Task: estimate the ML-DFT (r2SCAN) result for In2ZnS4 [Fd-3m].
Answer: electronic contribution to the dielectric constant 6.5

Q: What does ML-DFT (r2SCAN) give for Bi2KSe4 [P-1]?
A: The optical dielectric constant calculated with r2SCAN is 10.